Estimates, from a fitted model

compound | ML-estimated electronic dielectric constant
Bi0.12Y0.88VO4: 4.11
Ca₀.₄Mg₀.₆F₂: 1.90
Rb7Co7As8O34 (P21/c): 3.10
ZnRb₃K₂F₇: 1.97
Ga₂NiSe₄: 8.2
Zn₂B₂O₅: 2.83
AlSe: 6.3
perovskite GaHoO₃: 3.90
CsNa3Be4Sb4: 8.3
MnKAsO: 7.0
In₂Al₃La₃Se₁₂: 6.6
TaEu₃O₇: 4.45
KFe(MoS4)2 (P-3m1): 6.6
Bi₄FeSb₂S₁₀: 12.1
CoGeF₆: 2.09
FeLa₂S₄: 7.6